Surrogate-model predictions

[surrogate r2SCAN+rVV10] Pna21 ZnCl2(110) on Pnma TcP3(100): work of separation = 0.68 J m-2
[surrogate r2SCAN+rVV10] MgB₂(10-11) grown on SnSe(010) (Cmcm) (remark: this method failed a lab check: work of separation): work of separation = 0.95 J m-2
[surrogate r2SCAN+rVV10] Fm-3m Ni(100) on P-4m2 CdZnTe2(112) [zincblende (110)] (remark: this method failed a lab check: work of separation): work of separation = 1.79 J m-2
[surrogate r2SCAN+rVV10] MnPt(101) grown on SrMg₂Bi₂(0001) (remark: this method failed a lab check: work of separation): work of separation = 1.56 J m-2
[surrogate r2SCAN+rVV10] Pm-3m ThRh3(100) on R32 Ni3S2(10-11): work of separation = 3.3 J m-2
[surrogate r2SCAN+rVV10] interface between TiAl(101) and NiSi(011) (remark: this method has passed no lab check, and failed one on pairs that react): work of separation = 3.14 J m-2
[surrogate r2SCAN+rVV10] Ru(10-11) grown on PbBr₂(001) (remark: this method failed a lab check: work of separation): work of separation = 1.09 J m-2
[surrogate r2SCAN+rVV10] Hf₃Si₂(110) grown on Ba₂ZnAs₂(110) (remark: this method failed a lab check: work of separation): work of separation = 1.37 J m-2